# Learned estimates of DFT results for known or invented materials (not simulated directly)

CaTiAs2 in R-3m; ML-r2SCAN; K 77 GPa
orthorhombic CoTiNi in #62; ML-r2SCAN; K 174 GPa
Ca3SbIrAu9 in P31m; ML-r2SCAN; K 96 GPa
rhombohedral Ni2AuGe4 in #166; ML-r2SCAN; K 123 GPa